Estimated by a model fitted to DFT

According to surrogate r2SCAN+rVV10, the tetragonal MoO₂(001)/V₃Sn(100) interface has a separation work of 3.49 J m-2.
At the surrogate r2SCAN+rVV10 level, the CuGaTe₂(110)/LiAlSi(110) interface shows a separation work of 1.44 J m-2.